A fitted model's guesses for possibly hypothetical materials (not first-principles results).

crystal & space group & theory & remark & result \\
\hline
Ru2 Zr1 & P63/mmc & ML-DFT (r2SCAN) & - & resistivity at 300 K 120 μΩ cm \\
(101) Cs1 Li1 Se1 surface & P4/nmm & ML-r²SCAN+rVV10 & - & surface energy 0.3 J/m2 \\
GaP0.375Sb0.625/In0.1875Ga0.8125Sb heterojunction grown on InP(001) & - & ML-HSE06+SOC & this method failed a lab check & hole barrier from the first layer into the second -0.5 eV \\
Mo3Os on GaAs(001) & - & ML-r²SCAN with HSE06 band edges & this method failed a lab check & electron barrier 0.7 eV \\
amorphous SiO2/HfO2 with an oxide layer of 75% Al and 25% Mo & - & ML-DFT (r2SCAN) & a learned potential made the glass; this method failed a lab check; the HfO2 is largely crystalline & threshold shift 0.13 V \\
LaGe deposited on GaSb(001) & - & ML-DFT (r2SCAN) & - & interface energy -0.3 J/m² \\
β-Ga2O3/β-Al1.5Ga0.5O3 heterojunction grown on β-Al0.75In0.5Ga0.75O3(010) & - & an ML model of a dielectric-dependent hybrid+SOC & this method failed a lab check & hole barrier from the first layer into the second 0.2 eV \\
Ga1 K2 Li1 P2 & P21/m & ML-r²SCAN+rVV10 & - & shear modulus 21 GPa \\
amorphous Si0.68Ta0.29Hf0.03O2.145 & - & ML-r²SCAN with HSE06's shift & a learned potential made the glass; this method failed a lab check & estimated Tauc gap 5.3 eV \\
In3 Mo1 Si2 Ti2 & Pmn21 & ML-DFT (r2SCAN) & - & resistivity at 300 K 47 μΩ cm \\
O15 Rb2 Si3 Sn3 Zr1 & P63/m & ML-r²SCAN+rVV10 & - & hole mass 5 m_e \\
cubic ScS(100)/rhombohedral Al2O3(01-12) stack & - & ML-r²SCAN+rVV10 with HSE06 band edges & this method failed a lab check & electron barrier 2.9 eV \\
As6 Hf1 N3 Y2 & Cm & ML-DFT (r2SCAN) & - & estimated band gap 0.0 eV \\
La2FePdAs2 & P-6m2 & ML-DFT (r2SCAN) & - & plasma frequency 1.3 eV \\
Ba4TiPa3O12 & Im-3m & ML-DFT (r2SCAN) & - & shear modulus 63 GPa \\
yttrium fluoride (YF3) & P-3c1 & ML-DFT (r2SCAN) & - & hole mass 4 m_e \\